Sc8Cr4TeSe7S16 (P1) by ML-r2SCAN+rVV10 → vibrational free energy F$_{vib}$ at T = 298 K -5 meV atom⁻¹